According to ML-r2SCAN meta-GGA, HfOSe (space group #129) has a hole mass (along c) of 1.68 m_e.